Calculated results with some random noise added

HfSiO4, +2 state of Ta in interstitial configuration, zircon-type, unpaired electrons: 1 | approximate HSE06 | activation energy for migration (along [0 0 1]): 0.64 eV